Li4Sr3Sb4 in Immm / ML-r2SCAN+rVV10 / plasma frequency ωp: 0.97 eV
V2MnIr3 in Cmmm / an ML model of the bands' velocities (r2SCAN, with PBEsol's spin-orbit correction) / Drude plasma frequency calculated with r2SCAN: 4.48 eV
Ga2Cu2Nb in P2_1/c / ML-r2SCAN / plasma frequency ωp: 3.31 eV
Ni3FeGa2CrTi2 in P2_1/m / ML-r2SCAN / plasma frequency ωp: 1.88 eV
PtCr4Th2Se11 in F-43m / ML-r2SCAN / plasma frequency ωp: 1.00 eV
W8Co2Nb8Mn3Ta2 in I4/mmm / ML-r2SCAN / plasma frequency ωp: 3.76 eV
AgDySi in P-62m / ML-r2SCAN / plasma frequency ωp: 1.32 eV
Y2PGe in Pmmn / ML-r2SCAN / plasma frequency ωp: 3.11 eV